Estimated by a model fitted to DFT

| Compound | Method | Remark | Work of separation [J m-2] |
|---|---|---|---|
| BaSe3(100) [P-421m] grown on Bi2Se3(0001) [R-3m] | ML-estimated r2SCAN+rVV10 | - | 0.3 |
| Ni3S2(21-31) [R32] grown on CuFeO2(01-12) [R-3m] | ML-estimated r2SCAN+rVV10 | this method failed a lab check: work of separation | 0.67 |
| Ti(0001) [P63/mmc] grown on K3Bi(0001) [P63/mmc] | ML-estimated r2SCAN+rVV10 | this method failed a lab check: work of separation | 1.01 |
| VRh3(111) [Pm-3m] grown on BeO(0001)B [P63mc] | ML-estimated r2SCAN+rVV10 | this method failed a lab check: work of separation | 1.77 |
| Nb(100) [Im-3m] grown on KYS2(10-14) [R-3m] | ML-estimated r2SCAN+rVV10 | this method failed a lab check: work of separation | 1.24 |
| NiAl(110)/Ca-ended CaSnO3(010) stack | ML-estimated r2SCAN+rVV10 | this method failed a lab check: a work of adhesion's change between two substrates | 1.1 |
| P63/m Nb3Se4(10-10) on Fm-3m YN(100) | ML-estimated r2SCAN+rVV10 | this method failed a lab check: work of separation | 1.51 |
| LaGa2(10-12) [P6/mmm] grown on ThCl4(001) [I41/amd] | ML-estimated r2SCAN+rVV10 | this method failed a lab check: work of separation | 0.99 |
| Ni3Sn4(001) [C2/m] grown on Tl(0001) [P63/mmc] | ML-estimated r2SCAN+rVV10 | - | 1.25 |
| Fm-3m Cu(100) on R-3m TlSbTe2(11-20) | ML-estimated r2SCAN+rVV10 | this method failed a lab check: work of separation | 1.34 |
| K(110) [Im-3m] grown on Pt5Se4(001) [P21/c] | ML-estimated r2SCAN+rVV10 | - | 1.32 |
| Ti2InN(0001) [P63/mmc] grown on TaSe3(10-1) [P21/m] | ML-estimated r2SCAN+rVV10 | - | 2.67 |
| Nb2C(100) [Pnma] grown on 4H SiC(10-10) | ML-estimated r2SCAN+rVV10 | this method failed a lab check: work of separation | 3.89 |
| Zr3AlN(010) [Cmcm] grown on Mo2N(101) [I41/amd] | ML-estimated r2SCAN+rVV10 | - | 4.71 |
| Pm-3m LaZn(110) on Pm-3m TbMg(110) | ML-estimated r2SCAN+rVV10 | - | 2.03 |
| P6/mmm NdGa2(10-11) on C2/m Ni3Sn4(001) | ML-estimated r2SCAN+rVV10 | - | 2.02 |
| V6C5(0001) [P3112] grown on HfGe2(010) [Cmcm] | ML-estimated r2SCAN+rVV10 | - | 3.65 |
| Sb2Te(0001) [P-3m1] grown on Nb5Ge3(211) [I4/mcm] | ML-estimated r2SCAN+rVV10 | - | 2.09 |
| TaB2(10-12) [P6/mmm] grown on Er(0001) [P63/mmc] | ML-estimated r2SCAN+rVV10 | - | 3.98 |
| HfO2(101) [P42/nmc] grown on Bi2Se3(0001) [R-3m] | ML-estimated r2SCAN+rVV10 | - | 0.29 |
| P-31m Ta2N(10-10) on Pm-3m TbMg(110) | ML-estimated r2SCAN+rVV10 | - | 2.82 |
| Bi2Ru2O7(111) [Fd-3m] grown on Pb(111) [Fm-3m] | ML-estimated r2SCAN+rVV10 | - | 1.32 |
| Ag2SeO4(001) [Fddd] grown on TcP3(100) [Pnma] | ML-estimated r2SCAN+rVV10 | - | 1.65 |
| Pm-3m MgAg(110) on P63/m PrBr3(11-20) | ML-estimated r2SCAN+rVV10 | this method failed a lab check: work of separation | 0.36 |